| Compound | Symmetry | System | Theory | Remark | Result |
|---|---|---|---|---|---|
| HgCdMg2S4 | I-4 | H interstitial | an ML model of the study of a defect (r2SCAN+rVV10, against HSE06's band edges) | further charges may be stable | ΔHf of the defect at EF = E_VBM + Eg/2 in its most favorable growth limit 1.08 eV |
| Mg2TeSe | Cm | Co-for-Mg substitution, in the growth that favours it most | ML-r2SCAN with HSE06 band edges | further charges may be stable | formation energy for EF in the middle of the band gap 0.62 eV |
| NaCuSnTe2 | Pnma | H interstitial | an ML model of the study of a defect (r2SCAN+rVV10, against HSE06's band edges) | further charges may be stable | ΔHf of the defect at EF = E_VBM + Eg/2 in its most favorable growth limit 1.47 eV |
| CdSiN2 | I-42d | N vacancy defect, in the growth that favours it most | ML-r2SCAN with HSE06 band edges | further charges may be stable | formation energy for EF in the middle of the band gap 2.21 eV |
| MgS | Fm-3m | Ni-for-Mg substitution, in the growth that favours it most | ML-r2SCAN with HSE06 band edges | further charges may be stable | formation energy for EF in the middle of the band gap 0.53 eV |
| RuZn3AgS5 | P1 | antisite Ru on the Zn sublattice, in the growth that favours it most | ML-r2SCAN with HSE06 band edges | further charges may be stable | formation energy for EF in the middle of the band gap 1.55 eV |
| Zn2Si2SbAs3 | C2 | C on As's site, in the growth that favours it most | ML-r2SCAN with HSE06 band edges | further charges may be stable | formation energy for EF in the middle of the band gap 1.74 eV |
| Pb3SeS2 | I4/mmm | Se vacancy defect, in the growth that favours it most | ML-r2SCAN with HSE06 band edges | further charges may be stable | formation energy for EF in the middle of the band gap 0.65 eV |
| HfS2 | Fd-3m | P-for-S substitution, in the growth that favours it most | ML-r2SCAN+rVV10 with HSE06 band edges | further charges may be stable | formation energy for EF in the middle of the band gap 1.55 eV |
| RhPS | Pca21 | Rh vacancy, in the growth that favours it most | ML-r2SCAN+rVV10 with HSE06 band edges | further charges may be stable | formation energy for EF in the middle of the band gap 3.13 eV |
| BaMgPF | P4/nmm | P vacancy defect, in the growth that favours it most | ML-r2SCAN+rVV10 with HSE06 band edges | further charges may be stable | formation energy for EF in the middle of the band gap 0.44 eV |
| TlOCl | P4/nmm | O vacancy defect, in the growth that favours it most | ML-r2SCAN+rVV10 with HSE06 band edges | further charges may be stable | formation energy for EF in the middle of the band gap -0.43 eV |